Neither calculated nor measured, every value below is a machine-learned model's estimate of what the named method would find. Some random noise has been added.

For reference, the surrogate HSE06 pair binding energy (energy of the isolated neutral defects minus that of the neutral pair) for monolayer WSe2 with F at a site normally held by Se sitting right next to Pt occupying one W site is 2.6 eV.
According to surrogate HSE06, the neutral-pair binding energy (positive when the pair is more stable than its separate neutral parts) for a complex of Ru occupying one In site and the C_As substitutional defect at nearest-neighbour separation in In0.5Ga0.5As, with In and Ga in alternate (001) planes (the real alloy is mostly random) equals 0.3 eV.
This section concerns Pb(001) bonded to Si-ended A15-type Mo3Si(110) with P at 6.4 atoms per nm² in between (remark: not checked against measurements), whose work of separation (relaxed separated slabs minus the joined interface, per unit area, with the impurity on its preferred side) in surrogate r2SCAN is 0.27 J/m2.
Entry for BN (F-43m) containing a single Nb atom replacing B and Ti at an interstitial site as nearest neighbours: surrogate HSE06 binding energy (energy released when two neutral defects form a neutral pair) = about 1.4 eV.
At the surrogate HSE06 level, the defect-pair binding energy for the nearest-neighbour configuration of an extra Ni atom between lattice sites and Se at a site normally held by Ge in SiGe, ordered as zinc blende (the real alloy is random) (remark: all defects neutral) is about 0.4 eV.
Going by surrogate r2SCAN, the relaxed separation work (lower of the values for leaving the impurity on the film or on the substrate) for the TiN(001)/anti-CdI2-type Ta2C(01-12) interface after the addition of a sheet density of 5.9e14 Si atoms per cm² (remark: not checked against measurements) should be about 0.7 J/m2.
The surrogate HSE06 functional places the neutral complex binding energy for Ru at an interstitial site and one Cu atom in an interstitial position side by side in CeO2 (Fm-3m) at about 0.5 eV.
Surrogate r2SCAN+rVV10 | the In(101)-on-rock salt-type NaF(001) interface carrying 4.4e14 atoms/cm² of O (remark: this method failed a lab check: a work of adhesion's change between two substrates) | relaxed adhesion energy (work per area to split the interface, minimized over which surface keeps the impurity) | 0.51 J/m²
In surrogate HSE06, the defect-pair binding energy (all species neutral, positive for attraction) associated with an interstitial Au atom adjacent to substitutional Si on the O site in Al2O3 (C2/m) is 0.1 eV.
Note on the Sr(001)/BaO-ended cubic perovskite-type BaZrO3(001) stack with B at 11.0 atoms per nm² between the layers (remark: not checked against measurements): relaxed film-substrate work of separation with surrogate r2SCAN is about 0.9 J/m².
We report the surrogate HSE06 neutral binding energy (referenced to the two isolated neutral defects, positive if pairing is favoured) for the Ni interstitial and interstitial Ti on neighbouring sites in germanium as 1.0 eV.
The surrogate r2SCAN+rVV10 work of separation (relaxed, with the impurity staying on whichever surface gives the lower energy) for an overlayer of Pt(111) on ReO3(110) (rhenium trioxide structure) with B impurities at 1.3e15 cm⁻² at the buried interface (remark: this method has passed no lab check, and failed one on pairs that react) is 1.60 J/m².
Within surrogate r2SCAN, the segregation energy (energy change on moving the dopant from inside the semiconductor to its most stable interface site) for a single Se atom replacing Si at the interface between Ta5B6 and Si(110) (remark: an idealized interface) comes to -1.9 eV.
[surrogate r2SCAN] The segregation energy (minimum dopant energy over interface sites minus its energy within the semiconductor) for an extra Mn atom between lattice sites at the interface of Gd3Si5 (AlB2 type with ordered vacancies) on Ge(111) (remark: an idealized interface) is -3.50 eV.
With surrogate HSE06, the defect-defect binding energy for the first-neighbour pair formed by one Zn atom adsorbed on the sheet and substitutional Br on the S site in monolayer MoS2 (remark: all defects neutral) is 2.3 eV.
